Properties predicted by machine learning for possibly hypothetical materials (not calculations):

monoclinic CaTe7As2Pd15Pt2 (C2/m) by ML-r²SCAN+rVV10 → Drude plasma frequency 2.84 eV
GaTiVO6 (Cm), (001) surface, from the bulk band edges by ML-DFT (r2SCAN) → VBM depth below vacuum 7.61 eV
film of Mg (0001) on scheelite-structured HfGeO4 (001) by ML-r²SCAN+rVV10 with HSE06 band edges → E_c − E_F at the interface 1.37 eV
CoWB glass (atomic ratio Co:W:B = 81:4:15) by ML-DFT (r2SCAN) (remark: a learned potential made the glass; the modulus is about 15% above a fully relaxed glass's) → elastic modulus 175 GPa
Al0.125Ga0.875P0.625Sb0.375/InP on GaSb(001) by ML-HSE06 with spin–orbit coupling (remark: this method failed a lab check) → E_c(InP) - E_c(Al0.125Ga0.875P0.625Sb0.375) -0.14 eV
tetragonal HfTi15C12IN5 (P4/nmm), neutral point defect V_N, N-rich by ML-DFT (r2SCAN) → formation energy E_f 2.43 eV
triclinic Ba3Ca6Si4P10 (P1) by ML-r²SCANh → high-frequency dielectric constant ε_∞ 7.81
tetragonal Li2MgCdP2 (I-42d) by ML-r²SCAN+rVV10 → average lattice thermal conductivity κ_L at 300 K without isotope scattering (Boltzmann transport equation, r2SCAN) 3.7 W/m·K
amorphous Si42Co30P28 oxide by ML-r²SCAN+rVV10 (remark: a learned potential made the glass) → mass per unit volume 2.90 g cm⁻³
perovskite CaSnO3, O diffusion via vacancies, ion charge: -2, path: the easiest by ML-r²SCAN on a learned potential's paths → migration energy 0.79 eV
triclinic TaP4S4Cl5 (P-1) by ML-hybrid DFT (HSE06) → predicted energy gap 2.66 eV
amorphous Fe88Ca12 oxide by ML-r²SCAN+rVV10 (remark: a learned potential made the glass) → mass per unit volume 4.88 g cm⁻³